Neural-network predictions for materials that may not exist (not calculations)

We ran ML-DFT-HSE06 on Sr2CuAuC (space group P4/mmm) and found that its estimated bandgap energy is 0.00 eV.

We ran ML-DD-r²SCANH on Li$_4$Ca$_3$Ge$_2$N$_6$ (space group C2/m, #12) and found that its estimated bandgap energy is 4.41 eV.

We ran ML-DFT-HSE06 on Sr$_2$TcO$_3$N (space group P1, #1) and found that its estimated bandgap energy is 1.25 eV.

We ran ML-G0W0 with spin-orbit coupling on Mg6Zn2TeSe2S5 (space group P-4m2) and found that its estimated bandgap energy is 3.38 eV.

We ran ML-DFT-HSE06 on Na3Sn3Sb7S3O12 (space group C2) and found that its estimated bandgap energy is 1.78 eV.

We ran ML-DFT-HSE06 on CoRuRh2O8 (space group Cmmm) and found that its estimated bandgap energy is 0.00 eV.

When ZnNVO6 (space group P312) is calculated with ML-DFT-HSE06, the estimated bandgap energy is 2.76 eV.

We ran ML-DFT-HSE06 on Mg2ZnCrN4 (space group I-42m) and found that its estimated bandgap energy is 2.07 eV.

We ran ML-DFT-HSE06 on Al$_2$ZnCu$_3$Pt$_9$ (space group Pm, #6) and found that its estimated bandgap energy is 0.00 eV.

We ran ML-GW (G0W0@r²SCAN) on In$_7$YP$_8$ (space group F$\bar{4}$3m, #216) and found that its estimated bandgap energy is 1.71 eV.

We ran ML-DFT-HSE06 on Ca$_3$Mo$_2$Ba$_4$O$_{14}$ (space group C2/c, #15) and found that its estimated bandgap energy is 2.77 eV.

We ran ML-DFT-HSE06 on Lu$_3$Zr$_4$TaN$_8$ (space group Fmm2, #42) and found that its estimated bandgap energy is 0.00 eV.

When Y$_2$Bi$_2$PbW$_6$O$_{26}$ (space group P3m1, #156) is calculated with ML-DFT-HSE06, the estimated bandgap energy is 3.32 eV.

When Cu2HgSnS4 (space group I-4) is calculated with ML-DFT-HSE06, the estimated bandgap energy is 0.76 eV.

When Ba$_5$Sr$_3$Te$_8$ (space group R$\bar{3}$m, #166) is calculated with ML-DFT-HSE06, the estimated bandgap energy is 2.31 eV.

When C$_4$H$_4$ON$_2$P (space group P$\bar{1}$, #2) is calculated with ML-DFT-HSE06, the estimated bandgap energy is 4.20 eV.

We ran ML-GW (G0W0@r²SCAN) on Al$_6$InRhN$_8$ (space group Pmn2$_1$, #31) and found that its estimated bandgap energy is 2.03 eV.

When NaLiGe2Te3 (space group P63mc) is calculated with ML-HSEsol, the estimated bandgap energy is 1.42 eV.

We ran ML-DFT-HSE06 on TlLa$_2$AgS$_4$ (space group Cmcm, #63) and found that its estimated bandgap energy is 2.27 eV.

We ran ML-DFT-HSE06 on SrCd$_2$ZnRh$_4$ (space group P2$_1$, #4) and found that its estimated bandgap energy is 0.00 eV.

We ran ML-HSE06+D3 on BaMn2SbP (space group I4mm) and found that its estimated bandgap energy is 0.78 eV.

When Lu8InRhO13 (space group R-3m) is calculated with ML-DFT-HSE06, the estimated bandgap energy is 2.15 eV.

We ran ML-DFT-HSE06 on C10H13Cl2N3O4 (space group P-1) and found that its estimated bandgap energy is 3.69 eV.

We ran ML-DFT-HSE06 on Sr$_3$CoN$_3$ (space group P6$_3$/m, #176) and found that its estimated bandgap energy is 1.18 eV.